# Approximate values from a learned model for possibly hypothetical materials

ML-r2SCAN meta-GGA run on amorphous Si₀.₇₆Ga₀.₁₅Sr₀.₀₉O₁.₈₄ (remark: a learned potential made the glass) finished: estimated gap with tail states = 4.3 eV
ML-HSE06 hybrid DFT run on amorphous Te₀.₆₁As₀.₃₁Ge₀.₀₈ (remark: a learned potential made the glass) finished: estimated gap without tail states = 1.3 eV
ML-HSE06 hybrid DFT run on amorphous As51Ge49 (remark: a learned potential made the glass) finished: estimated gap without tail states = 1.6 eV
ML-r2SCAN meta-GGA run on amorphous Si49Fe48Sc3 oxide (remark: a learned potential made the glass) finished: estimated gap with tail states = 3.1 eV